compound	symmetry	method	result
As1 Ca1 Cd1 Cl1	R-3m, No. 166	ML-DFT-HSE06	estimated minimum vertical gap between the valence and conduction bands 1.79 eV
silver indium gallium sulfide Ag2InGaS4	I-42m, No. 121	ML-DFT-r2SCAN	effective mass of the electron polaron 0.159 m_0
PdP2O6(010)/MgAs4(100) interface	-	ML-r2SCAN+rVV10	minimum distance across the interface d_min 1.93 Å
B4 C2 Cu1 Mg2 Th6	I4/mmm, No. 139	ML-DFT-PBEsol	atomic volume 19.0 Å^3/atom